Estimates for ideal, clean interfaces

At the estimated r²SCAN+rVV10 level, Pm-3m ScPd3(100) on Fm-3m ThGe(100) shows a work of separation per unit area of 3 J m-2.
At the estimated r²SCAN+rVV10 level, rock-salt InTe(111) on monoclinic NbTe2(20-1) shows a work of separation per unit area of 0.5 J m-2.
According to estimated r²SCAN+rVV10, orthorhombic Y3Ge4(001) on trigonal HfTe2(0001) has a work of separation per unit area of 0.9 J m-2.
At the estimated r²SCAN+rVV10 level, orthorhombic NbB(010) on hexagonal AlN(11-20) (remark: this method failed a lab check: work of separation) shows a work of separation per unit area of 2.7 J m-2.
At the estimated r²SCAN+rVV10 level, F-43m ZnS(110) on F-43m ErAuSn(110) shows a work of separation per unit area of 1.2 J m-2.
At the estimated r²SCAN+rVV10 level, monoclinic LaTaO4(001) on hexagonal WS2(0001) shows a work of separation per unit area of 0.4 J m-2.
According to estimated r²SCAN+rVV10, tetragonal CuAl2(101) on trigonal Ag2BaS2(0001) (remark: this method failed a lab check: work of separation) has a work of separation per unit area of 1.3 J m-2.
At the estimated r²SCAN+rVV10 level, Fm-3m Cu(111) on P6422 TaSi2(0001) shows a work of separation per unit area of 3.5 J m-2.